# Neural-network predictions (not first-principles results)

Within ML-r2SCAN meta-GGA, ScVSnC in P6_3mc, hexagonal is found to have an imaginary part of the interband dielectric function at 5 eV of 12. La3YZr4O14 in R-3m was studied in ML-r2SCAN shifted to the HSE06 gap, where its V_d equals 40.